Surrogate-model predictions

crystal	method	remark	ideal work of separation [J/m^2]
I41md NbAs (001)/R3m GeTe (11-20) interface	estimated r2SCAN+rVV10	this method failed a lab check: work of separation	2.89
Pm-3n V3Ge (110)/Cmcm BaPd (010) interface	estimated r2SCAN+rVV10	-	1.77
P63/mmc NiSb(10-10) on Pbcm TlF(001)	estimated r2SCAN+rVV10	this method failed a lab check: work of separation	0.32
P3121 Te (10-10)/P-3m1 MgCl2 (0001) interface	estimated r2SCAN+rVV10	-	0.16